Rough figures, taken from calculations and perturbed at random

At the approximate HSE06 level, O on F's site next to a vacancy of F in CaF2 (space group Fm-3m) shows a binding energy (positive if they attract) (O_F(-1) + v_F(+1) → O_F–v_F(0)) of 0.61 eV.
According to approximate HSE06, a Ca–vacancy defect pair (Ca(Zr)–V(O)) in monoclinic zirconium oxide (space group P21/c, #14) has a binding energy (positive if they attract) (Ca_Zr(-2) + v_O(+2) → Ca_Zr–v_O(0)) of 1.26 eV.
According to approximate HSE06, Cd on Ga's site next to F on N's site in wurtzite GaN (space group P63mc) has a binding energy (positive if they attract) (between neutral defects) of 2.92 eV.
At the approximate HSE06 level, a Ge–H defect pair (Ge(Y)–H(i)) in cubic yttrium(III) oxide (remark: some electrons of Ge_Y–H_i(-4) may be the host's own; some electrons of Ge_Y(-3) may be the host's own) shows a binding energy (positive if they attract) (Ge_Y(-3) + H_i(-1) → Ge_Y–H_i(-4)) of -0.33 eV.
At the approximate HSE06 level, a P–vacancy defect pair (P(Te)–V(Te)) in zinc-blende cadmium(II) telluride shows a binding energy (positive if they attract) (Fermi level at mid-gap) of 0.96 eV.
According to approximate HSE06, a B–P defect pair (B(Ge)–P(Si)) in zinc-blende Si0.5Ge0.5 (atomically ordered alloy) (remark: P_Si(+1) can rearrange into a lower defect) has a binding energy (positive if they attract) (B_Ge(-1) + P_Si(+1) → B_Ge–P_Si(0)) of 0.52 eV.
According to approximate HSE06, a Mg–Zr defect pair (Mg(Si)–Zr(Si)) in low quartz (silicon dioxide) (remark: Mg_Si–Zr_Si(0) has rearranged away from the named sites; the host may rearrange around Mg_Si–Zr_Si(0); the host may rearrange around Mg_Si(0)) has a binding energy (positive if they attract) (Mg_Si(0) + Zr_Si(0) → Mg_Si–Zr_Si(0)) of 2.14 eV.
At the approximate HSE06 level, an Au–Ge defect pair (Au(Si)–Ge(Si)) in c-elemental silicon shows a binding energy (positive if they attract) (Au_Si(-1) + Ge_Si(0) → Au_Si–Ge_Si(-1)) of 0.04 eV.
At the approximate HSE06 level, a Si–vacancy defect pair (Si(Hf)–V(Hf)) in tetragonal hafnium orthosilicate (space group I41/amd, #141) shows a binding energy (positive if they attract) (Si_Hf(0) + v_Hf(-1) → Si_Hf–v_Hf(-1)) of 2.76 eV.
At the approximate HSE06 level, In on Ga's site next to Mg on Ga's site in beta-Ga2O3 (space group C2/m) shows a binding energy (positive if they attract) (In_Ga(0) + Mg_Ga(-1) → In_Ga–Mg_Ga(-1)) of 0.03 eV.
According to approximate HSE06, a C–W defect pair (C(O)–W(Hf)) in m-hafnium dioxide (remark: the host may rearrange around C_O–W_Hf(+7); C_O–W_Hf(+7) may not be converged; C_O–W_Hf can rearrange into a lower defect) has a binding energy (positive if they attract) (C_O(+5) + W_Hf(+2) → C_O–W_Hf(+7)) of -1.05 eV.
According to approximate HSE06, Sc on Si's site next to Si on C's site in 4H-SiC (space group P63mc) (remark: Sc_Si–Si_C(+4) may not be converged) has a binding energy (positive if they attract) (Sc_Si(0) + Si_C(+1) + 3 h⁺ → Sc_Si–Si_C(+4)) of 3.24 eV.
According to approximate HSE06, a Ga–Zn defect pair (Ga(Al)–Zn(Al)) in sapphire (aluminium oxide) has a binding energy (positive if they attract) (Ga_Al(0) + Zn_Al(-1) → Ga_Al–Zn_Al(-1)) of -0.05 eV.
At the approximate HSE06 level, a Mg–H defect pair (Mg(Ti)–H(i)) in rutile titania (remark: sensitive to the host's soft mode) shows a binding energy (positive if they attract) (between neutral defects) of 3.24 eV.
According to approximate HSE06, a B–C defect pair (B(Si)–C(N)) in beta-trisilicon tetranitride has a binding energy (positive if they attract) (between neutral defects) of 0.9 eV.
At the approximate HSE06 level, Re on W's site next to interstitial H in 2H-WS2 (space group P63/mmc) (remark: the donor level of Re_W is probably too deep) shows a binding energy (positive if they attract) (between neutral defects) of 1.36 eV.
At the approximate HSE06 level, a Ga–H defect pair (Ga(Ge)–H(i)) in germanium-I shows a binding energy (positive if they attract) (Fermi level at the conduction band's bottom) of -0.08 eV.
According to approximate HSE06, a Nb–Sb defect pair (Nb(Sn)–Sb(Sn)) in rutile stannic oxide (space group P42/mnm, #136) has a binding energy (positive if they attract) (between neutral defects) of -0.08 eV.
According to approximate HSE06, a N–H defect pair (N(O)–H(i)) in sinoite (disilicon dinitride oxide) has a binding energy (positive if they attract) (between neutral defects) of 5.23 eV.
According to approximate HSE06, a La–Y defect pair (La(Hf)–Y(Zr)) in monoclinic ordered Hf0.5Zr0.5O2 (space group Pc, #7) (atomically ordered alloy) has a binding energy (positive if they attract) (La_Hf(-1) + Y_Zr(-1) → La_Hf–Y_Zr(-2)) of -0.37 eV.
At the approximate HSE06 level, a N–Si defect pair (N(O)–Si(Ga)) in monoclinic indium gallium zinc oxide (space group P2/m, #10) (atomically ordered alloy) shows a binding energy (positive if they attract) (N_O(+1) + Si_Ga(+1) → N_O–Si_Ga(+2)) of 0.47 eV.
According to approximate HSE06, a F–O defect pair (F(S)–O(S)) in 2H-molybdenum(IV) sulfide (space group P63/mmc, #194) has a binding energy (positive if they attract) (F_S(0) + O_S(0) → F_S–O_S(0)) of 0.5 eV.
According to approximate HSE06, a S–H defect pair (S(As)–H(i)) in zinc-blende gallium(III) arsenide has a binding energy (positive if they attract) (Fermi level at the conduction band's bottom) of 0.45 eV.
At the approximate HSE06 level, a N–Na defect pair (N(O)–Na(Zn)) in B4 zinc(II) oxide (remark: N_O–Na_Zn(+4) may not be converged; the host may rearrange around N_O(+3); a level of Na_Zn may be missing) shows a binding energy (positive if they attract) (N_O(+3) + Na_Zn(-1) + 2 h⁺ → N_O–Na_Zn(+4)) of 3.29 eV.